Estimates for ideal, clean interfaces

cubic Ge (100) on top of tetragonal Bi$_{2}$O$_{2}$Se (112) | ML-estimated r2SCAN+rVV10 | work of separation: 0.9 J/m²